A fitted model's guesses.

ML-r2SCAN gives Th3Mg4Mn2Se4S8 (P21) a bulk modulus of 65 GPa.

ML-r2SCAN+rVV10 with HSE06 band edges predicts that Na(110) (Im-3m)/CsCl(110) (Pm-3m) (remark: this method failed a lab check) has an electron barrier of 1.49 eV.

ML-HSE06 with spin–orbit coupling predicts that the interface of InP0.0625As0.9375 with Ga0.875Al0.125As (substrate: GaAs(001)) (remark: this method failed a lab check) has a hole barrier from the first layer into the second of 0.39 eV.

ML-r2SCAN+rVV10 with HSE06 band edges predicts that a Zn monovacancy in ZnCuNaSiTe4 (I-4, tetragonal) (in the growth that favours it most) (remark: further charges may be stable) has a formation energy with Fermi level in mid gap of 0.29 eV.

ML-r2SCAN with HSE06's shift gives amorphous SiMgON (29.2 at.% Si, 9.2 at.% Mg, 49.2 at.% O and 12.3 at.% N) (remark: a learned potential made the glass; this method failed a lab check) an estimated Tauc gap of 5.71 eV.

ML-r2SCAN gives a Ni2In3/β-Ga2O3(-201) Schottky contact an interface energy of 1.17 J/m².

ML-HSE06 with spin–orbit coupling gives In0.1875Al0.8125P/AlAs0.375P0.625 on Al0.1875Ga0.8125As(001) (remark: this method failed a lab check) an electron barrier from the first layer into the second of -0.03 eV.

ML-r2SCAN gives the Zn2SiAg4Se3S3(010) surface (Pmna, orthorhombic) an ionization potential of 5.63 eV.

ML-r2SCAN with HSE06 band edges gives C at the N position in Ga7BN8 (Cm, monoclinic) (remark: further charges may be stable) a transition level above valence band (0/-1) of 1.17 eV.

ML-r2SCAN+rVV10 gives Rb3Al7Si3Te18 (P42/m) an estimated band gap of 1.61 eV.

ML-r2SCAN+rVV10 with HSE06 band edges predicts that TiSb2(110) (I4/mcm)/GeTe(11-20) (R3m) (remark: this method failed a lab check) has an electron barrier of 0.62 eV.

ML-r2SCAN gives the SnCdF6(0001) surface (R-3, rhombohedral) (from the bulk band edges) an ionization potential of 10.64 eV.

ML-r2SCAN predicts that Mo3TiCdO12 (P6_3/m, hexagonal) (remark: without LO-TO splitting) has a highest zone-center phonon frequency of 1022 cm⁻¹.

ML-r2SCAN gives Ta2AlC on 6H-SiC(000-1) an interface energy of 0.50 J/m².

ML-r2SCAN with hybrid band edges gives In2Sn2O7 on an InP substrate (remark: a learned potential made the glass; this method failed a lab check) an electron barrier of -0.67 eV.

ML-r2SCAN+rVV10 predicts that FeZnY2S5 (P6_3/mmc, hexagonal) has a formation energy of -1.58 eV per atom.